{"compound": "Ba6Ca4In2Re3F38", "space_group": "P-4, #81", "method": "ML-DFT-r2SCAN", "m_n* parallel to the (001) plane [m_e]": 14.8}
{"compound": "Cs2TlCuCl5", "space_group": "P4/mmm, #123", "method": "ML-r2SCAN+rVV10", "m_n* parallel to the (001) plane [m_e]": 3.7}